Surrogate-model predictions

monoclinic HfO2, Ba_Hf-Be_i pair by ML-HSE06 → binding energy (positive if they attract) (Ba_Hf(-2) + Be_i(+2) → Ba_Hf–Be_i(0)) 1.41 eV
zinc-blende SiGe (space group F-43m), nitrogen on the silicon site next to palladium at a silicon site, an ordered alloy by surrogate HSE06 → complex binding energy with E_F at the valence band's top 0.22 eV
theta-Al2O3 (space group C2/m), 1NN complex of Hf at a site normally held by Al with Lu on the Al sublattice by ML-estimated HSE06 → fixed-charge binding energy (q = -1) 0.62 eV
wurtzite GaN (space group P63mc), 1NN complex of the O interstitial with substitutional Ti on the Ga site by surrogate HSE06 → complex binding energy for total charge +1 0.66 eV